Estimates from a network trained on simulations for materials that may not exist:

[ML-DFT-r2SCAN] Mo4TbNa5O16 (space group No. 88): electron mass m* in the basal (ab) plane = 4.2 m0
[ML-r2SCAN+U] Ti2Sr3CO9 (space group No. 155): electron mass m* in the basal (ab) plane = 1.75 m0
[ML-DFT-r2SCAN] Sn3SrO4 (space group No. 190): electron mass m* in the basal (ab) plane = 0.78 m0
[ML-DFT-r2SCAN] Ag2YbSr2F11 (space group No. 127): electron mass m* in the basal (ab) plane = 26.4 m0
[ML-r2SCAN+U] TiFe3Nd3CaO12 (space group No. 146): electron mass m* in the basal (ab) plane = 10.8 m0
[ML-r2SCAN+rVV10] HgRb4I6 (space group No. 128): electron mass m* in the basal (ab) plane = 0.78 m0
[ML-r2SCAN+rVV10] InMn2AgS4 (space group No. 121): electron mass m* in the basal (ab) plane = 0.33 m0
[ML-DFT-r2SCAN] Tl3As5O9 (space group P31m): electron mass m* in the basal (ab) plane = 0.85 m0